ML-DFT (r2SCAN) gives CaGe on BP(001) an areal energy density of the interface of 0.36 J/m2.
ML-DFT (r2SCAN) gives Bi2 O9 W1 Zn3 (space group #165) a hole effective mass mp* of 1.85 mₑ.
ML-r²SCAN+rVV10 with HSE06 band edges predicts that the δ-Ni₂Si(001)/cubic BAs(111)B interface (remark: this method failed a lab check) has an n-type Schottky barrier height of 1.49 eV.
ML-hybrid DFT (HSE06) gives a (3 0 1̄)-oriented surface of Ca5 Ge1 P2 (space group #5) (from the bulk band edges) a VBM depth below vacuum of 2.97 eV.
ML-r²SCAN+rVV10 predicts that Br5 Ir1 Sn1 (space group #4) has an effective mass of electrons of 1.75 mₑ.
ML-r²SCAN+rVV10 with HSE06 band edges gives F-43m HoAuSn(110) on F-43m BN(100) (remark: 4f levels left out) a band offset VBM(film) − VBM(substrate) of 2.70 eV.
ML-DFT (r2SCAN) predicts that Ca2 In1 Ir2 Zn3 (space group #8) has a plasma frequency of 3.85 eV.
ML-r²SCAN+rVV10 with HSE06 band edges predicts that the orthorhombic TlI(010)/tetragonal ZnF₂(110) interface has a band offset VBM(film) − VBM(substrate) of 4.33 eV.
ML-DFT (r2SCAN) gives a (1 1 2)-oriented surface of Ag1 As1 O4 Sr1 (space group #63) a VBM depth below vacuum of 5.57 eV.
ML-DFT-PBEsol predicts that a (0 0 1)-oriented surface of Cr5 W3 (space group #38) has a specific surface energy of 3.50 J/m2.
ML-DFT (r2SCAN) gives K1 O6 Rh1 Sr3 (space group #167) (T = 300 K) a lattice thermal conductivity κ_pure of isotopically pure material of 3.9 W/(m K).
ML-DFT (r2SCAN) gives Ca4 Ga5 O21 V4 (space group #4) an estimated energy gap of 0.61 eV.
ML-r²SCAN+D3 gives amorphous As27Si11Te62 (remark: a learned potential made the glass) a formation energy E_f of 0.08 eV/atom.
ML-r²SCAN+rVV10 gives PuBr3-type DyCl₃(001)/cubic Si(100) (remark: this method failed a lab check) a work per unit area to separate the interface into two free surfaces of 0.36 J/m2.
ML-DFT (r2SCAN) predicts that the Mo₃Si/AlN(0001̄) metal-semiconductor junction has an areal energy density of the interface of 2.62 J/m2.
ML-DFT (r2SCAN) predicts that Fe6 Ga1 In5 La1 (space group #187) has a shear modulus μ of 47.9 GPa.
ML-DFT (r2SCAN) gives amorphous Ba39Fe37Sn24 oxynitride with 33% N (remark: a learned potential made the glass) a static relative permittivity of 15.8.
an ML model of a dielectric-dependent hybrid + SOC predicts that the SrSnO₃/NaSbO₃ heterojunction, strained to LaInO₃ (001) (remark: this method failed a lab check) has a band offset CBM(second layer) − CBM(first layer) of -1.46 eV.
ML-HSE06 + SOC gives the In₀.₁₈₇₅Ga₀.₈₁₂₅Sb/AlAs₀.₇₅Sb₀.₂₅ heterojunction, strained to GaSb (001) (remark: this method failed a lab check) a band offset CBM(second layer) − CBM(first layer) of 0.04 eV.
ML-r²SCAN+rVV10 gives Bi1 La4 Se2 Sn1 (space group #10) an E_form of -1.69 eV/atom.
ML-r²SCAN and r²SCAN+rVV10 predicts that Bi1 Rb1 Si1 Te4 (space group #14) has a static dielectric constant κ of 18.9.
ML-r²SCAN+rVV10 with HSE06 band edges gives the tetragonal VNi₃(101)/rhombohedral NaRhO₂(101̄4) interface, coincidence cell 2 (remark: this method failed a lab check) an n-type Schottky barrier height of 1.47 eV.
ML-r²SCAN+rVV10 predicts that Au1 Ga2 N3 (space group #9) has a lattice contribution to the thermal conductivity at 300 K (directional average, single isotope per element, r2SCAN + BTE) of 11.6 W/(m K).
ML-r²SCAN and r²SCAN+rVV10 gives K2MoO2S2 (space group P21/c) an electronic part of the relative permittivity (εel) of 3.43.
ML-DFT (r2SCAN) predicts that NaCa4GeS4 (space group Pban) has an estimated energy gap of 0.63 eV.
ML-r²SCAN+rVV10 gives rock-salt KF(100)/tetragonal InGaSb₂(100) [zincblende (110)] (remark: this method failed a lab check) a work per unit area to separate the interface into two free surfaces of 0.19 J/m2.
ML-DFT (r2SCAN) gives a stack with a mixed oxide of beryllium (75%) and cerium (25%) between amorphous SiO₂ and amorphous HfO₂ (remark: a learned potential made the glass; this method failed a lab check; the HfO2 is largely crystalline) a threshold voltage shift of -0.150 V.
ML-r²SCAN+U predicts that ordered CoSb₂As₂Se₃.₅S₃.₅ (space group #63) (remark: without LO-TO splitting) has a highest Γ-point phonon frequency of 373 cm^-1.
ML-HSE06 + SOC predicts that the Al₀.₄₃₇₅Ga₀.₅₆₂₅As/Al₀.₁₈₇₅Ga₀.₈₁₂₅As heterojunction, strained to In₀.₃₁₂₅Ga₀.₆₈₇₅P (001) (remark: this method failed a lab check) has a band offset CBM(second layer) − CBM(first layer) of -0.14 eV.
ML-HSE06 + SOC predicts that AlAs/Hg0.125Zn0.125Mg0.75S on InP(110) (remark: this method failed a lab check) has a band offset VBM(first layer) − VBM(second layer) of 1.52 eV.
ML-r²SCAN+rVV10 gives KTlGa2Te3 (space group C2/m) an estimated energy gap of 1.08 eV.
ML-r²SCAN+rVV10 predicts that C₈H₁₇N₃O₅ (space group #4) has a hole effective mass mp* of 10.9 mₑ.